Output of a DFT surrogate for real and hypothetical materials

ZnCo₂Gd₂ in Immm by ML-r²SCAN → elastic stiffness C33 117 GPa
Ir₆Ti₅Hf₅N₆ in Ima2 by ML-r²SCAN → elastic stiffness C33 450 GPa